Values estimated by a neural network for real and hypothetical materials (not first-principles results).

Task: estimate the ML-r²SCAN+rVV10 result for amorphous Al83Zr17 oxide (remark: a learned potential made the glass).
Answer: average bond distance 1.88 angstrom

Q: What does ML-r²SCAN+rVV10 give for amorphous Si0.6P0.34Zr0.06O2.17 (remark: a learned potential made the glass)?
A: The average bond distance is 1.63 angstrom.

Task: estimate the ML-r²SCAN+rVV10 result for amorphous Hf49Si35Cr16 oxide (remark: a learned potential made the glass).
Answer: average bond distance 1.93 angstrom

Task: estimate the ML-r²SCAN+rVV10 result for amorphous Si48Ni44Li8 oxide (remark: a learned potential made the glass).
Answer: average bond distance 1.81 angstrom

Q: What does ML-r²SCAN+rVV10 give for amorphous S0.54Sb0.22Se0.15Te0.09 (remark: a learned potential made the glass)?
A: The average bond distance is 2.45 angstrom.

Q: What does ML-r²SCAN+rVV10 give for a-Si$_{0.74}$Na$_{0.15}$Ti$_{0.11}$O$_x$ (remark: a learned potential made the glass)?
A: The average bond distance is 1.81 angstrom.

Q: What does ML-r²SCAN+rVV10 give for amorphous Ge0.61S0.2As0.19 (remark: a learned potential made the glass)?
A: The average bond distance is 2.43 angstrom.

Q: What does ML-r²SCAN+rVV10 give for amorphous S0.75Ge0.19As0.06 (remark: a learned potential made the glass)?
A: The average bond distance is 2.20 angstrom.

Q: What does ML-r2SCAN give for amorphous Fe0.8B0.16Si0.04 (remark: a learned potential made the glass)?
A: The average bond distance is 2.49 angstrom.

Q: What does ML-r²SCAN+rVV10 give for amorphous La0.67Ti0.23Hf0.1O1.67 (remark: a learned potential made the glass)?
A: The average bond distance is 2.35 angstrom.

Task: estimate the ML-r²SCAN+rVV10 result for amorphous hafnium magnesium zirconium silicon oxynitride (Mg/(Hf+Mg+Zr+Si) = 0.29, Zr/(Hf+Mg+Zr+Si) = 0.12, Si/(Hf+Mg+Zr+Si) = 0.06, N/(N+O) = 0.11) (remark: a learned potential made the glass).
Answer: average bond distance 2.07 angstrom

Q: What does ML-r2SCAN give for amorphous Zn0.56N0.44 (remark: a learned potential made the glass)?
A: The average bond distance is 2.24 angstrom.

Task: estimate the ML-r²SCAN+rVV10 result for amorphous Ti0.51La0.35Si0.14O1.82 (remark: a learned potential made the glass).
Answer: average bond distance 2.17 angstrom

Task: estimate the ML-r²SCAN+rVV10 result for amorphous In0.43Sn0.33Mg0.24O1.55 (remark: a learned potential made the glass).
Answer: average bond distance 2.10 angstrom

Q: What does ML-r2SCAN give for amorphous Ca64Al22Ta14 (remark: a learned potential made the glass)?
A: The average bond distance is 3.51 angstrom.

Q: What does ML-r²SCAN+rVV10 give for amorphous Ti0.78La0.22O1.89 (remark: a learned potential made the glass)?
A: The average bond distance is 2.11 angstrom.

Task: estimate the ML-r²SCAN+rVV10 result for amorphous La0.62Sr0.22Si0.16O1.47 (remark: a learned potential made the glass).
Answer: average bond distance 2.41 angstrom

Q: What does ML-r²SCAN+rVV10 give for amorphous Ta0.5Zr0.5O2.25 (remark: a learned potential made the glass)?
A: The average bond distance is 2.06 angstrom.

Q: What does ML-r²SCAN+rVV10 give for amorphous Al0.67P0.17Ca0.16O1.59 (remark: a learned potential made the glass)?
A: The average bond distance is 1.89 angstrom.

Q: What does ML-r²SCAN+rVV10 give for amorphous Ge69Al14Mo11B6 oxynitride with 38% N (remark: a learned potential made the glass)?
A: The average bond distance is 1.86 angstrom.

Q: What does ML-r²SCAN+rVV10 give for amorphous Sn0.45In0.39Ge0.12Ga0.04O1.78 (remark: a learned potential made the glass)?
A: The average bond distance is 2.07 angstrom.

Q: What does ML-r²SCAN+rVV10 give for amorphous germanium-silicon-tellurium-selenium (46 at.% Ge, 14 at.% Si, 29 at.% Te and 11 at.% Se) (remark: a learned potential made the glass)?
A: The average bond distance is 2.53 angstrom.

Task: estimate the ML-r2SCAN result for amorphous Fe0.56Ti0.44 (remark: a learned potential made the glass).
Answer: average bond distance 2.71 angstrom

Q: What does ML-r2SCAN give for amorphous Mo0.58N0.19Si0.13B0.1 (remark: a learned potential made the glass)?
A: The average bond distance is 2.62 angstrom.